Surrogate-model predictions

monoclinic Ga2O3, B on Ga's site next to interstitial O; ML-estimated HSE06; binding energy evaluated at mid-gap 0.78 eV
Al2O3 (R-3c), As hopping via vacancies, corundum, on O's site, paired with a vacancy of O, charge +1; ML-estimated r2SCAN; rate-limiting migration barrier 2.89 eV